Machine-learning estimates, not calculations

Task: estimate the surrogate HSE06 result for the 1NN complex of a single F atom replacing O with the Sn-on-Hf substitution in HfO2 (Pca21) (remark: shallow levels aren't counted).
Answer: transition level for +1/-1 relative to the VBM 4.32 eV